Estimated by a model fitted to DFT

| Crystal | Symmetry | Case | Method | Remark | Result |
|---|---|---|---|---|---|
| α-quartz SiO2 | - | As_O-Se_O pair | ML-predicted HSE06 | shallow levels aren't counted | transition level above valence band (+3/+2) 0.54 eV |
| 3C-SiC | - | P on the C sublattice directly beside B on the C sublattice | surrogate HSE06 | shallow levels aren't counted | +1/0 thermodynamic level (from VBM) 0.43 eV |
| monoclinic HfO2 | - | Sn on Hf's site next to interstitial H | ML-estimated HSE06 | shallow levels aren't counted | ε(+1/-1) − E_V 3.9 eV |
| zinc-blende SiGe | - | one Zn atom in place of a host Ge atom and a vacant Si site side by side, an ordered alloy | ML-HSE06 | shallow levels aren't counted | E(-2/-3) − E_VBM 1.05 eV |
| θ-Al2O3 | C2/m | complex of the Al vacancy and a single Al vacancy at nearest-neighbour separation | surrogate HSE06 | shallow levels aren't counted | position of the -2/-3 level above the VBM 2.31 eV |
| c-BN | - | iodine replacing a nitrogen atom next to interstitial cobalt | ML-estimated HSE06 | shallow levels aren't counted | ε(+2/+1) above the valence band maximum 3.21 eV |
| Cu2O | Pn-3m | Ta_Cu-Mn_i pair | surrogate HSE06 | shallow levels aren't counted | transition level above valence band (+1/0) 1.77 eV |
| wurtzite BeO | - | P on O's site next to Zr on Be's site | estimated HSE06 | shallow levels aren't counted | transition level above valence band (+2/+1) 1.77 eV |
| tetragonal GeO2 | - | 1NN complex of Si substituting for O with the Cr interstitial | ML-estimated HSE06 | shallow levels aren't counted | +6/+4 thermodynamic level (from VBM) 0.86 eV |
| diamond cubic Si | Fd-3m | extra, interstitial Cl atom beside Zn substituting for Si | ML-estimated HSE06 | shallow levels aren't counted | ε(0/-1) above the valence band maximum 0.48 eV |
| rutile SnO2 | - | Y at a site normally held by Sn and W occupying one Sn site side by side | ML-HSE06 | shallow levels aren't counted | +1/0 level relative to the VBM 2.73 eV |
| wurtzite AlN | P63mc | Nb replacing an Al atom beside a C_Al substitution | estimated HSE06 | shallow levels aren't counted | energy of the +2/+1 transition above the valence band top 2.9 eV |